{"compound": "Zn₃In₄P₆", "space_group": "C222, orthorhombic", "method": "ML-HSE", "formation energy [eV/atom]": -0.30}
{"compound": "SrYSc₂Si₂S₂", "space_group": "Pmmn, orthorhombic", "method": "ML-r²SCAN", "formation energy [eV/atom]": -1.54}
{"compound": "Fe₂HO", "space_group": "I4₁/amd, tetragonal", "method": "ML-r²SCAN", "formation energy [eV/atom]": -0.47}
{"compound": "ZrV₄O₂N₃", "space_group": "R3̄m, rhombohedral", "system": "(101̄10) surface plane", "method": "an ML model of the study of adsorption in HSE06 (starting from r2SCAN's structures)", "adsorption energy of O by HSE06 [eV]": -1.34}
{"compound": "Ni₅Ga₃/H-terminated diamond(111) Schottky contact", "method": "ML-r2SCAN with HSE06 band edges", "remark": "this method failed a lab check", "electron barrier [eV]": 4.80}
{"compound": "CoGaB", "space_group": "I4/mmm, tetragonal", "method": "ML-r2SCAN, quasi-harmonic to first order", "mean linear thermal expansion at 300 K by r2SCAN [10⁻⁶/K]": 10.6}
{"compound": "Rh₈Al₂Si", "space_group": "C2/m, monoclinic", "system": "one aluminum and one rhodium atom with their lattice sites swapped, charge: 0", "method": "ML-r²SCAN", "energy to exchange two nearby atoms [eV]": 0.59}
{"compound": "fcc Zn", "system": "dilute limit of Zr doping", "method": "ML-r²SCAN", "heat of solution from its element [eV]": -0.58}
{"compound": "Dy₂SnI₂", "space_group": "R3̄m, rhombohedral", "method": "ML-G0W0 from HSE06 with spin-orbit coupling", "remark": "4f levels left out", "predicted band gap [eV]": 0.41}
{"compound": "a-SiO₂/a-HfO₂ interface with Ba–Sm oxide interlayer (cation ratio 50:50)", "method": "ML-r²SCAN", "remark": "a learned potential made the glass; this method failed a lab check; the HfO2 is largely crystalline", "threshold shift [V]": -1.003}
{"compound": "Rb₄Mg₃ZnSe₂S₃O", "space_group": "C2/m, monoclinic", "method": "ML-r2SCAN+rVV10", "hole mass [m_e]": 2.18}
{"compound": "CaDy₂O₄", "space_group": "Fd3̄m, cubic", "method": "ML-r2SCAN+rVV10", "mean electron effective mass [m_e]": 0.51}
{"compound": "Ni(111)–Hf-terminated HfB₂(0001) (aluminium diboride structure) interface", "method": "ML-r2SCAN+rVV10", "remark": "this method failed a lab check", "work of separation [J/m²]": 5.37}
{"compound": "SrNiGe₂", "space_group": "Cmcm, orthorhombic", "system": "(171) surface plane", "method": "ML-r²SCAN", "work function [eV]": 3.56}
{"compound": "InTaO₃S", "space_group": "Pmmm, orthorhombic", "method": "ML-r2SCAN+rVV10", "predicted band gap [eV]": 1.77}
{"compound": "crystalline YZrN₂/a-HfO₂ interface, interfacial oxygen 4.5 nm⁻²", "method": "ML-r²SCAN", "remark": "a learned potential made the glass", "unrelaxed work of separation [J/m²]": 4.68}